Estimates for ideal, clean interfaces

1. film of I-4 Ni3P(110) on I-42d CuGaTe2(110): estimated r2SCAN+rVV10 (remark: this method failed a lab check: work of separation) work of separation 1.28 J/m²
2. Cmce BaB2Se6(001) on Pa-3 SrN2O6(110): estimated r2SCAN+rVV10 work of separation 0.26 J/m²
3. Ag(111) on TiSi-ended Ti5Si3(0001) (Mn5Si3 structure): estimated r2SCAN+rVV10 (remark: this method has passed no lab check, and failed one on pairs that react) work of separation 2.29 J/m²
4. film of Im-3m Cr(110) on P3121 B2O3(01-11): estimated r2SCAN+rVV10 (remark: this method failed a lab check: work of separation) work of separation 1.1 J/m²
5. film of Fm-3m K2O(111) on P63/mmc K3Sb(10-10): estimated r2SCAN+rVV10 work of separation 0.3 J/m²
6. I4/mmm SrGa4(101) on P63/mmc InGaO3(0001): estimated r2SCAN+rVV10 (remark: this method failed a lab check: work of separation) work of separation 2.05 J/m²
7. Fm-3m K2Se(111) on R-3m Sr3V2O8(0001): estimated r2SCAN+rVV10 work of separation 1.04 J/m²
8. film of Fddd TiSi2(111) on P-3m1 SrMg2Bi2(10-11): estimated r2SCAN+rVV10 (remark: this method failed a lab check: work of separation) work of separation 0.98 J/m²
9. film of I4/mmm Gd2BiO2(101) on Pnma PdGe(011): estimated r2SCAN+rVV10 work of separation 1.15 J/m²
10. film of I4/mcm Hf2Ge(101) on C2/m CuAl(10-1): estimated r2SCAN+rVV10 work of separation 3.14 J/m²
11. film of Cmcm TiSi2(001) on Cmc21 Al4CO4(110): estimated r2SCAN+rVV10 (remark: this method failed a lab check: work of separation) work of separation 0.78 J/m²
12. film of F-43m CdTe(111)B on P-31m SrSb2O6(11-20): estimated r2SCAN+rVV10 work of separation 0.56 J/m²
13. film of Pm-3m LaMg(111) on R-3m B13C2(0001): estimated r2SCAN+rVV10 work of separation 4.33 J/m²
14. film of Im-3m V(100) on Pm-3m TbZn(100): estimated r2SCAN+rVV10 work of separation 3.29 J/m²
15. P-6m2 MoC(10-11) on C2/m Pt3Si(11-1): estimated r2SCAN+rVV10 work of separation 3.81 J/m²
16. film of I4/mmm Tb2O2Te(101) on P-3m1 CaMg2As2(0001): estimated r2SCAN+rVV10 work of separation 0.9 J/m²